According to ML-r2SCAN+rVV10 with HSE06 band edges, S vacancy in CuBe2BS4 (space group I-42m) (remark: further charges may be stable) has a (-1/0) CTL above the VBM of 2.38 eV.
At the ML-r2SCAN+rVV10 with HSE06 band edges level, a Si atom occupying a P lattice site (SiP) in trigonal LiAlP₂Se₆ (space group P3̄1c) (remark: further charges may be stable) shows a (-1/0) CTL above the VBM of 0.58 eV.
According to ML-DD-RSH-CAM, a S-on-Se antisite defect (SSe) in rhombohedral Cu₃NbSe₃S (space group R3m) (remark: further charges may be stable) has a (-1/0) CTL above the VBM of 2.51 eV.
At the ML-HSE06 level, a Co atom occupying an Au lattice site (CoAu) in triclinic La₂AuGaSe₅ (space group P1̄) (remark: further charges may be stable) shows a (-1/0) CTL above the VBM of 1.49 eV.
At the ML-DD-RSH-CAM level, a N atom occupying a S lattice site (NS) in orthorhombic Na₄MgZn₂Ge₃S₁₁ (space group Pmn2₁) (remark: further charges may be stable) shows a (-1/0) CTL above the VBM of 1.96 eV.
According to ML-HSE06, a Sn atom occupying an As lattice site (SnAs) in monoclinic Sr₂Zn₂As₃ (space group C2/m) (remark: further charges may be stable) has a (-1/0) CTL above the VBM of 0.29 eV.
According to ML-DD-RSH-CAM, an O vacancy (VO) in tetragonal KAcHfO₄ (space group I4mm) (remark: further charges may be stable) has a (-1/0) CTL above the VBM of 6.29 eV.
According to ML-r2SCAN with HSE06 band edges, a F atom occupying a Se lattice site (FSe) in monoclinic Cu₃POSe₃ (space group Cm) (remark: further charges may be stable) has a (-1/0) CTL above the VBM of 0.56 eV.
According to ML-HSE06, Li on Zn's site in ZnAlAsSe (space group R3m) (remark: further charges may be stable) has a (-1/0) CTL above the VBM of 0.29 eV.
At the ML-r2SCAN with HSE06 band edges level, a Sr-on-Dy antisite defect (SrDy) in orthorhombic SrDy₂O₄ (space group Pnma) (remark: further charges may be stable; 4f levels left out) shows a (-1/0) CTL above the VBM of 0.97 eV.
At the ML-HSE06 level, a N atom occupying an O lattice site (NO) in orthorhombic La₂TiO₅ (remark: further charges may be stable) shows a (-1/0) CTL above the VBM of 2.02 eV.
According to ML-HSE06, a Li atom occupying a Sr lattice site (LiSr) in tetragonal SrZnPF (space group P4/nmm) (remark: further charges may be stable) has a (-1/0) CTL above the VBM of 0.01 eV.
At the ML-r2SCAN with HSE06 band edges level, a F atom occupying a S lattice site (FS) in cubic BiRhS (space group P2₁3) (remark: further charges may be stable) shows a (-1/0) CTL above the VBM of 0.89 eV.
At the ML-DD-RSH-CAM level, an I vacancy (VI) in tetragonal CeNI (space group P4/nmm) (remark: further charges may be stable) shows a (-1/0) CTL above the VBM of 2.53 eV.
At the ML-HSE06 level, a Ta-on-Ba antisite defect (TaBa) in trigonal Ba₂Ta₄TiTcO₁₆ (space group P3̄1m) (remark: further charges may be stable) shows a (-1/0) CTL above the VBM of 3.13 eV.
According to ML-r2SCAN+rVV10 with HSE06 band edges, a Se vacancy (VSe) in rhombohedral Hg₃Al₂Se₆ (space group R3) (remark: further charges may be stable) has a (-1/0) CTL above the VBM of 1.39 eV.
At the ML-HSE06 level, F vacancy in SrSnF6 (space group R-3) (remark: further charges may be stable) shows a (-1/0) CTL above the VBM of 6.01 eV.
According to ML-r2SCAN, Al on Zr's site in ZrO2 (space group P21/c) (remark: further charges may be stable) has a (-1/0) CTL above the VBM of 0.98 eV.
At the ML-r2SCAN with HSE06 band edges level, Al on Ti's site in TiSn2O4 (space group P42/mbc) (remark: further charges may be stable) shows a (-1/0) CTL above the VBM of 0.23 eV.
At the ML-DD-RSH-CAM level, Se on Bi's site in Bi2Se3 (space group C2/m) (remark: further charges may be stable) shows a (-1/0) CTL above the VBM of 0.61 eV.
According to ML-DD-RSH-CAM, a W atom occupying a Ta lattice site (WTa) in cubic Ag₃TaS₄ (space group P4̄3m) (remark: further charges may be stable) has a (-1/0) CTL above the VBM of 2.83 eV.
At the ML-r2SCAN with HSE06 band edges level, S on O's site in Bi2Si2O7 (space group C2/m) (remark: further charges may be stable) shows a (-1/0) CTL above the VBM of 3.08 eV.
According to ML-HSE06, a Si atom occupying a vanadium lattice site (Si_V) in monoclinic K₃VO₃S (space group P2₁/m) (remark: further charges may be stable) has a (-1/0) CTL above the VBM of 1.10 eV.
According to ML-r2SCAN with HSE06 band edges, a Na vacancy (VNa) in trigonal sodium tellurate(IV) (Na₂TeO₃) (space group P3̄) (remark: further charges may be stable) has a (-1/0) CTL above the VBM of 1.30 eV.